Estimated by a model fitted to DFT

crystal; symmetry; case; method; result
BN; F-43m; Ca on B's site next to Mg on B's site; ML-predicted DFT-HSE06; binding energy (positive if they attract) (Ca_B(0) + Mg_B(0) → Ca_B–Mg_B(0)) 1.4 eV
hafnium oxide (HfO2); Pca21; pair made of a W-on-Hf substitution and a vacant O site; ML-estimated DFT-HSE06; binding energy (positive if they attract) (Fermi level at the host's own trapped hole's level) -0.22 eV
alpha-quartz silica; P3221; pair made of a C-on-O substitution and a Na-on-Si substitution; ML-predicted DFT-HSE06; binding energy (positive if they attract) (C_O(0) + Na_Si(-2) → C_O–Na_Si(-2)) 2.44 eV
4H-silicon carbide; -; pair made of a vacant Si site and Cr at an interstitial site; surrogate DFT-HSE06; binding energy (positive if they attract) (v_Si(-1) + Cr_i(+1) → v_Si–Cr_i(0)) 4.2 eV
cubic gallium arsenide; -; pair made of a Ca-on-Ga substitution and Na at an interstitial site; estimated DFT-HSE06; binding energy (positive if they attract) (Ca_Ga(-1) + Na_i(+1) → Ca_Ga–Na_i(0)) 0.44 eV